ML estimates.

Ti8Co6PdPt [R-3m] by ML-r2SCAN → mean ε2 over 800–2500 nm (interband only, no Drude term) 30.2